Learned estimates of DFT results for materials that may not exist:

Formula & Space group & Method & Mean electron mass [electron masses] \\
\hline
AuAl3S4 & P63mc & ML-r²SCAN+rVV10 & 0.44 \\